Approximate values: calculated results with some random noise added.

Estimated CBO (second layer relative to the first layer) for Hg0.3125Mg0.6875Se/MgSe on InP(001) (approximate HSE06 with spin–orbit coupling): 1.1 eV.
We report the approximate HSE06 metastable donor level (+/0) below Ec for the Sn-H pair (Sn_Ge–H_i) in Ge as -0.14 eV.
In the approximate HSE06 description of the B-P pair (BSi–PSi) in beta-N4Si3 (remark: some electrons of B_Si–P_Si(-4) may be the host's own; B_Si–P_Si(-4) may not be converged), the transition level (2-/4-) below Ec is 0.17 eV.
The ideal work of separation for the Ir3Si(001) (I4/mcm)/C(0001) (P63/mmc) interface, according to approximate r2SCAN+rVV10, is 0.2 J/m².
For reference, the approximate r2SCAN unrelaxed Wad for LuTl on ZrO2 (remark: a learned potential made the glass) is 2.91 J/m².
Entry for substitutional S on the As or P site at the In0.5Al0.5As/InP(001) heterointerface (1.43·10¹⁴ at./cm²): approximate r2SCAN dopant energy at the interface relative to that in bulk In0.5Al0.5As = -0.08 eV.
In the approximate HSE06 description of the vacancy-H pair (V_Sb–H_i) in GaSb (remark: v_Sb–H_i can rearrange into a lower defect), the metastable double donor level (2+/+) below Ec is 0.1 eV.
